Machine-learning estimates, not calculations

formula & functional & remark & ideal work of separation [J m-2] \\
\hline
scandium monosilicide (010) [Cmcm] on a zinc chloride (010) [Pna2$_{1}$] substrate & ML-r²SCAN+rVV10 & this method failed a lab check: work of separation & 1.2 \\